Estimated by a model fitted to DFT

Calculations on cubic Pt(100) on a cubic Ba₃SnO(110) substrate with estimated r2SCAN+rVV10 yield a work of separation per unit area of 2.2 J m-2. With estimated r2SCAN+rVV10, we obtain for Ru(0001) on top of Si-terminated Mo₃Si(110) (A15 structure) (remark: this method has passed no lab check, and failed one on pairs that react) an interface separation energy of 4.6 J m-2.